ML-r²SCAN predicts that the (110) surface of Ge2AlThN4H (I4/mmm) has an ionization potential of 4.81 eV.